Wherever a method is named below, the value is a machine-learned estimate of what it would give, not a calculation or measurement. Some random noise has been added.

Modelling Al occupying one Ge site as a nearest neighbour of the Co_i defect in GeO2 (P3121) with ML-HSE06, one finds that the binding energy (cost of moving the two defects far apart, all species neutral) is 4.8 eV.
For Si occupying one As site next to the Hf_i defect in zinc-blende GaAs, the ML-HSE06 defect-pair binding energy (all species neutral, positive for attraction) is 1.9 eV.
In the ML-HSE06 description of the Nb interstitial and one Na atom in an interstitial position in adjacent positions in the zinc-blende ZnTe lattice, the pair binding energy (neutral charge states, negative if unbound) is 1.2 eV.
Going by ML-HSE06, the neutral complex binding energy for a single Br atom replacing As paired with Ag at an interstitial site at nearest-neighbour distance in zinc-blende AlAs should be 0.47 eV.
With ML-HSE06, the neutral complex binding energy for a pair of adjacent defects in Al2O3 (R-3c) comprising Bi substituting for Al and the Na_Al substitutional defect is 6.11 eV.
Result for the first-neighbour pair formed by Sr occupying one W site and one Cr atom in an interstitial position in bulk 2H-WSe2, ML-HSE06 level, pair dissociation energy (energy needed to split the neutral pair into isolated neutral defects): about 1.7 eV.
The pair dissociation energy (energy needed to split the neutral pair into isolated neutral defects) that ML-HSE06 assigns to a pair of adjacent defects in wurtzite GaN comprising substitutional Mg on the Ga site and an interstitial vanadium atom is 4.3 eV.
For substitutional Nb on the Si site directly beside an extra Mn atom between lattice sites in hafnon, HfSiO4 (remark: all defects neutral), we find the ML-HSE06 pair binding energy to be about 0.5 eV.
The ML-HSE06 data give the pair binding energy for a defect pair in Sc2O3 (Ia-3) with Na at an interstitial site next to the Cl interstitial (remark: all defects neutral) as about 4.0 eV.
Within ML-HSE06, the defect-pair binding energy (all species neutral, positive for attraction) for bulk 2H-MoS2 with a single Cl interstitial sitting right next to Bi substituting for S comes to about 0.1 eV.
Result for the first-neighbour pair formed by Ag at an interstitial site and an interstitial Cr atom in zinc-blende GaAs (remark: all defects neutral), ML-HSE06 level, binding energy: 0.73 eV.
We report the ML-HSE06 neutral-pair binding energy for the first-neighbour pair formed by one Sc atom in an interstitial position and an extra F atom between lattice sites in Al2O3 (R-3c) as 6.7 eV.
Question: For an extra B atom on the monolayer in the first coordination shell of one F atom in place of a host Mo atom in monolayer MoTe2, what is the pairing energy (isolated neutral defects minus neutral pair, positive if bound) in ML-HSE06? Answer: about 2.4 eV.
